Estimates, from a fitted model

Likewise, Cs2Ag2PdS4 possesses an ML-estimated thermal conductivity of 0.62 W/(m K).
props['K₀.₀₃Cu₀.₉₇O']['ML-estimated thermal conductivity k'] = '5.0 W/mK'
Y₀.₂Hf₀.₈C₀.₈₂ sample notes — ML-estimated total thermal conductivity should be 10.8 W m⁻¹ K⁻¹.